Machine-learning estimates, not calculations

compound	case	method	remark	result
ZrO2	Se interstitial [-2], monoclinic	ML-r2SCAN	-	hopping barrier for long-range diffusion 2.01 eV
zinc-blende ZnSe	Sb on Zn's site next to Y on Zn's site	estimated HSE06	shallow levels aren't counted	location of ε(+2/+1) above the valence band edge 1.59 eV